Machine-learned estimates follow: all values approximate what the named method would give, and none is a calculation or measurement. Some random noise has been added.

Here the E_bind (neutral pair from neutral constituents, positive = bound) for the Nb-Cd pair (Nb(Ge)–Cd(Ge)) in zinc-blende Si₀.₅Ge₀.₅ (ordered arrangement of the alloy atoms) is given by ML-predicted HSE06 hybrid DFT as 1.1 eV.
Within ML-predicted HSE06 hybrid DFT, the association energy (> 0 is attractive) for neutral defects for the Mg–Cl complex (Mg(Ge)–Cl(i)) in diamond-cubic Ge comes to 1.67 eV.
Based on ML-predicted r2SCAN meta-GGA, the relaxed work of separation for Ru(0001) bonded to Ni2B(101) (CuAl2 structure) with 13.4 chlorine atoms per square nanometre in between (remark: not checked against measurements) is estimated at about 1.6 J m-2.
The ML-predicted HSE06 hybrid DFT result for the binding energy for neutral pair from neutral constituents (> 0 is attractive) of Ni on Ge's site next to interstitial B in diamond-cubic Ge (Fd-3m) is 3.29 eV.
If ML-predicted r2SCAN+rVV10 is used for the interface between Os(0001) and HfO2(101) (tetragonal zirconia structure) containing 0.57 ML of aluminum (remark: this method failed a lab check: a work of adhesion's change between two substrates), the resulting interfacial work of separation (both surfaces relaxed, impurity retained by the one that binds it more strongly) is 2.08 J m-2.
According to ML-predicted r2SCAN meta-GGA, the segregation energy (final minus initial energy as the dopant leaves the semiconductor interior for the best interface site) for an extra tantalum atom between lattice sites at the interface that Si(001) forms with BaSi (remark: an idealized interface) equals -1.3 eV.
As for the W-Mn pair (Wᵢ–Mnᵢ) in zinc-blende Si₀.₅Ge₀.₅ (F4̄3m, modeled as an ordered alloy), the E_bind (positive if bound) for neutral pair from neutral constituents with ML-predicted HSE06 hybrid DFT comes out at about 0.7 eV.
As for the N_i defect at the junction of TiPdGe and Si(001) (remark: an idealized interface), the minimum segregation energy (interface minus semiconductor interior, at the most favourable site) with ML-predicted r2SCAN meta-GGA comes out at -2.08 eV.
We consider the Al (fcc)/Si(111) interface with an interstitial iron atom (remark: an idealized interface), for which the ML-predicted r2SCAN meta-GGA segregation energy (minimum dopant energy over interface sites minus its energy within the semiconductor) is -2.4 eV.
Property: minimum segregation energy (interface minus semiconductor interior, at the most favourable site); system: the Lu3Si5/Si(111) heterointerface hosting scandium at an interstitial site (remark: an idealized interface); ML-predicted r2SCAN meta-GGA value: -0.5 eV.
Applied to interstitial zinc at the interface that SiGe(110) forms with TaMoN (remark: an idealized interface), ML-predicted r2SCAN meta-GGA gives the segregation energy per atom (most stable interface position minus a position inside the semiconductor) as -2.17 eV.
Here the binding energy (positive if they attract) (between neutral defects) for B_i-Cu_i in cadmium(II) telluride is given by ML-predicted HSE06 hybrid DFT as about 1.78 eV.
With exchange and correlation described by ML-predicted r2SCAN meta-GGA, the interface segregation energy for nitrogen at an interstitial site at the ScNi2Ga (relaxed from COD 1523490)/Si(001) interface (remark: an idealized interface) is about -2.3 eV.
Question: For one aluminum atom in an interstitial position at the interface between Ti2Ga3 (relaxed from COD 1522704) and Si(111) (remark: an idealized interface), what is the dopant segregation energy in ML-predicted r2SCAN meta-GGA? Answer: about -1.74 eV.
In the case of MoSi2(001) (molybdenum disilicide structure) coated with Re(0001), with nitrogen at an areal density of 4.2 nm^-2 at the boundary (remark: this method has passed no lab check, and failed one on pairs that react), the relaxed separation work from ML-predicted r2SCAN+rVV10 is about 3.2 J m-2.
Note that the ML-predicted HSE06 hybrid DFT binding energy of the complex (neutral defects, energy cost of separating the pair) for a Pd-on-In substitution neighboring a Zr interstitial defect in bixbyite indium sesquioxide is 3.3 eV.
Density functional theory with ML-predicted HSE06 hybrid DFT puts the pair binding energy for neutral defects (energy released on pairing) for a nearest-neighbor Ru_{Si}–Nb_{Si} pair in zincblende Si0.5Ge0.5 (F-43m, modeled as an ordered alloy) at about 1.44 eV.
